Machine-learning estimates, not calculations

compound  functional  remark  W_sep [J/m^2]
NbB(111) [Cmcm]/RbAgO(110) [I4/mmm]  ML-r2SCAN+rVV10  this method failed a lab check: work of separation  2.01
CoGa(110) [Pm-3m]/TaIrTe4(001) [Pmn2_1]  ML-r2SCAN+rVV10  -  0.69
P63/mmc Ti2AlN(0001) on P-3m1 NiTe2(0001)  ML-r2SCAN+rVV10  -  2.99
PtCoO2(01-12) [R-3m]/AgAuF4(101) [I4/mcm]  ML-r2SCAN+rVV10  this method failed a lab check: work of separation  1.38
TiN(100) [Fm-3m]/NdGa2(0001) [P6/mmm]  ML-r2SCAN+rVV10  -  1.69
LaPb3(111) [Pm-3m]/PtTe2(0001) [P-3m1]  ML-r2SCAN+rVV10  -  0.86
Pm-3m LaCd(110) on P42/nmc ZrO2(100)  ML-r2SCAN+rVV10  this method failed a lab check: work of separation  1.38
Au(111) [Fm-3m]/Ti3AlN(111) [Pm-3m]  ML-r2SCAN+rVV10  -  3.89